Estimates for ideal, clean interfaces

Crystal & Theory & Remark & W_sep [J/m2] \\
\hline
Cd(0001) on an YSi(010) (CrB type) substrate & surrogate r2SCAN+rVV10 & this method has passed no lab check, and failed one on pairs that react & 1.54 \\
NiAl(110) on a ZrSi(210) (FeB type) substrate & surrogate r2SCAN+rVV10 & this method has passed no lab check, and failed one on pairs that react & 2.8 \\
Ta4N5(001) (I4/m)/Zr9S2(001) (I4_1/amd) & surrogate r2SCAN+rVV10 & - & 3.34 \\
MoSe2(0001) (P6_3/mmc)/Ca3VN3(010) (Cmcm) & surrogate r2SCAN+rVV10 & - & 0.67 \\
ZrB12(110) (Fm-3m)/TiSi(110) (Pnma) & surrogate r2SCAN+rVV10 & - & 3.63 \\
ScGe(111) (Cmcm)/LaP(100) (Fm-3m) & surrogate r2SCAN+rVV10 & this method failed a lab check: work of separation & 1.25 \\
V8N(100) (P4_2/mnm)/Ru(10-10) (P6_3/mmc) & surrogate r2SCAN+rVV10 & - & 6.08 \\
Sc3InN(100) (Pm-3m)/CoSi(110) (P2_13) & surrogate r2SCAN+rVV10 & - & 3.17 \\
I41md TaP(001) on Cmc21 K2S3(010) & surrogate r2SCAN+rVV10 & this method failed a lab check: work of separation & 3.43 \\
Ni3Sn4(001) (C2/m)/SrMg(110) (Pm-3m) & surrogate r2SCAN+rVV10 & - & 1.8 \\
F-43m CuBr(110) on I4/mcm BaTe2(112) & surrogate r2SCAN+rVV10 & - & 0.58 \\
CuAl2(110) (I4/mcm)/C(0001) (P6_3/mmc) & surrogate r2SCAN+rVV10 & - & 0.4 \\
MnAl(201) (P4/mmm)/VRh3(110) (Pm-3m) & surrogate r2SCAN+rVV10 & - & 4.82 \\
Fm-3m MgO(100) on Pm-3m CsPbF3(100) & surrogate r2SCAN+rVV10 & - & 0.52 \\
VH2(111) (Fm-3m)/CdZnTe2(100) (P-4m2) [zincblende (110)] & surrogate r2SCAN+rVV10 & this method failed a lab check: work of separation & 0.58 \\
AgInS2(101) (I-42d)/BaTiO3(110) (P4mm) & surrogate r2SCAN+rVV10 & - & 0.73 \\
PdCoO2(0001) (R-3m)/Mo2B(101) (I4/mcm) & surrogate r2SCAN+rVV10 & - & 5.16 \\
Rh(111) (Fm-3m)/ZnV2O6(001) (C2/m) & surrogate r2SCAN+rVV10 & this method failed a lab check: work of separation & 1.31 \\
P63/mmc Ti2AlN(0001) on I222 Ag2BaSnS4(010) & surrogate r2SCAN+rVV10 & this method failed a lab check: work of separation & 2.96 \\
Ta2GaC(0001) (P6_3/mmc)/AlN(0001)B (P6_3mc) & surrogate r2SCAN+rVV10 & this method failed a lab check: work of separation & 4.29 \\
Fm-3m Ag(110) on Fm-3m Al(100) & surrogate r2SCAN+rVV10 & - & 2.09 \\
NiSi3P4(100) (I-42m)/KI(110) (Fm-3m) & surrogate r2SCAN+rVV10 & - & 0.28 \\
TiSi(001) (Pnma)/ScNbO4(11-1) (P2/c) & surrogate r2SCAN+rVV10 & this method failed a lab check: work of separation & 1.71 \\
TaMoN(001) (P4/nmm)/KCl(110) (Fm-3m) & surrogate r2SCAN+rVV10 & this method failed a lab check: work of separation & 0.54 \\
CuAu3(111) (Pm-3m)/Nb3S4(10-10) (P6_3/m) & surrogate r2SCAN+rVV10 & - & 1.63 \\
Fm-3m Au(100) on P6/mmm TiB2(10-12) & surrogate r2SCAN+rVV10 & - & 3.28 \\
Pnma IrSi(011) on P4/mmm TiAlN2(001) [rock salt (100)] & surrogate r2SCAN+rVV10 & - & 2.55 \\
ThOS(001) (P4/nmm)/Sb2S3(101) (Pnma) & surrogate r2SCAN+rVV10 & - & 0.54 \\
Ti3InN(100) (Pm-3m)/TaRu(110) (P4/mmm) & surrogate r2SCAN+rVV10 & - & 4.62 \\
P42/m PdS(110) on P21/m TiS3(10-1) & surrogate r2SCAN+rVV10 & - & 0.64 \\
W(110) on a V2O5(001) (shcherbinaite type) substrate & surrogate r2SCAN+rVV10 & this method failed a lab check: a work of adhesion's change between two substrates & 2.24 \\
P63/mmc Ta2AlC(0001) on P21/m Bi2In4S9(001) & surrogate r2SCAN+rVV10 & this method failed a lab check: work of separation & 3.08 \\